ML estimates.

Compound & Functional & Remark & Valence band step from the second layer to the first layer [eV] \\
\hline
ZnSe$_{0.875}$Te$_{0.125}$/Al$_{0.25}$Ga$_{0.75}$Sb heterostructure, (001) orientation, at the in-plane lattice constant of InP & ML-HSE06 with spin–orbit coupling & this method failed a lab check & -1.38 \\